Estimated by a model fitted to DFT

P4/nmm ThOS(001) on F-43m InP(110) / ML-predicted r2SCAN+rVV10 / work of separation per unit area 0.8 J/m²
Rh(001) on Ta-ended TaN(0001) (ε-TaN structure) / ML-predicted r2SCAN+rVV10 (remark: this method has passed no lab check, and failed one on pairs that react) / interface separation energy 6.7 J/m²